| formula | symmetry | case | method | remark | result |
|---|---|---|---|---|---|
| PrMg₂ (100)/gallium arsenide (110) junction | - | - | ML-r²SCAN+rVV10 | this method failed a lab check | work of separation 1.83 J/m² |
| a-SnZnGeOx (Sn:Zn:Ge = 73:19:8) | - | - | ML-r²SCAN+rVV10 | a learned potential made the glass | Young's modulus 119 GPa |
| As₂S₃ | P2₁/c | Te atom occupying a S lattice site (Te_S), in the growth limit that most favours this defect | ML-r²SCAN+rVV10 with HSE06 band edges | further charges may be stable | E_form (E_F at midgap) 0.23 eV |
| Rb2Ag4S3 | C2/m | Ce on Ag's site, in the growth that favours it most | ML-r²SCAN with HSE06 band edges | further charges may be stable | E_form (E_F at midgap) 2.26 eV |